compound; symmetry; case; theory; remark; result
ordered Hg₀.₇₅Zn₀.₂₅Se; P4̄3m; Rb at the Zn position (Rb(Zn)), in the growth that favours it most; ML-r²SCAN with HSE06 band edges; further charges may be stable; defect formation enthalpy with the Fermi energy at midgap 2.13 eV
(4 0 1̄)-oriented HgSbI surface; C2/m; -; ML-r²SCAN+rVV10; -; ionization potential (IP) 5.42 eV
Ag₃Nb₂PaO₉; P4/m; -; ML-HSE06+D3; -; estimated VBM–CBM gap 3.08 eV
(0 0 1)-oriented Fe₃MgO₆ surface; P2₁; -; ML-r²SCAN; -; ΔE_S* (r2SCAN) 0.25 eV
C11H15ClN4O2; P-1; -; ML-HSE; -; estimated VBM–CBM gap 3.70 eV
IrMnPbO₅; Pbam; -; ML-r²SCAN+U; -; shear modulus of elasticity 57 GPa
Pnnm FeAs₂(101)/Pm3̄m KTaO₃(110) interface; -; -; ML-r²SCAN+rVV10 with HSE06 band edges; -; barrier height for holes going from FeAs₂ to KTaO₃ 2.91 eV
Mn₈Si₁₆Ni₇Pd; P6₃mc; neutral Mn vacancy (V(Mn)), Mn-rich; ML-r²SCAN; -; energy of formation 0.82 eV
CaSnO₃/Ca₀.₅Sr₀.₅HfO₃ on a (001) BiSc₀.₇₅In₀.₂₅O₃ substrate; -; -; an ML model of a dielectric-dependent hybrid with spin–orbit coupling; this method failed a lab check; barrier height for electrons going from CaSnO₃ to Sr₀.₅Ca₀.₅HfO₃ 2.02 eV
(1 1 3)-oriented CdCu₂SiSe₂S₂ surface; Fmm2; -; ML-r²SCAN; -; E_surf 0.50 J/m^2
Au(111)/W₅Si₃(101) stack; -; -; ML-r²SCAN+rVV10; this method failed a lab check; work of separation 2.90 J/m^2
amorphous Al–Si–Sr–Mg–O–N (15.5 at.% Al, 14.3 at.% Si, 8.2 at.% Sr, 2.9 at.% Mg, 51.4 at.% O and 7.7 at.% N); -; -; ML-r²SCAN; a learned potential made the glass; ΔE_form -2.84 eV atom⁻¹
WHf₂O₇; P1̄; -; ML-HSE; -; total (electronic + ionic) dielectric constant 22.4
potassium tetrasilicate (K₂Si₄O₉); P6₃/m; at 300 K; ML-r²SCAN; -; phonon thermal conductivity of the isotopically pure crystal 4.9 W/m-K
CuLa₂Se₄; P2₁/c; -; ML-r²SCAN; -; electron band mass 1.53 m₀
Pt₂NiFeZn₄; I4/mmm; -; ML-r²SCAN; -; estimated VBM–CBM gap 0.00 eV
ordered BeZnTe₀.₅Se₀.₉S₀.₆; C2/c; -; ML-r²SCAN; -; estimated VBM–CBM gap 2.54 eV
ordered Ca₂SnTe₁.₅Se₄.₅Pb₃; C2; Fe at the Ca position (Fe(Ca)); ML-r²SCAN+rVV10 with HSE06 band edges; further charges may be stable; charge-state transition level (0/1-) referenced to the VBM 0.78 eV
GaIrCu₂; F4̄3m; -; ML-r²SCAN; -; intraband plasma frequency 6.87 eV
GaN(0001̄) covered by Co₂Si; -; -; ML-r²SCAN with HSE06 band edges; this method failed a lab check; Schottky barrier Φ_n 0.90 eV
amorphous TiTeS (atomic ratio Ti:Te:S = 5:51:44); -; -; ML-r²SCAN with HSE06's shift; "a learned potential made the glass; this method failed a lab check"; estimated Tauc-plot optical bandgap 0.70 eV
YInO₃/Pb₀.₅Ba₀.₅SnO₃ on a (001) PbHf₀.₂₅Sn₀.₇₅O₃ substrate; -; -; an ML model of a dielectric-dependent hybrid with spin–orbit coupling; this method failed a lab check; barrier height for electrons going from YInO₃ to Ba₀.₅Pb₀.₅SnO₃ -1.77 eV
amorphous Si34Y31Sn30Ag5 oxide; -; -; ML-r²SCAN+rVV10; a learned potential made the glass; mass density ρ_m 4.82 g/cm3
iron (Fe); Im3̄m; dilute Au impurity; ML-r²SCAN; -; enthalpy of solution from the pure element 1.23 eV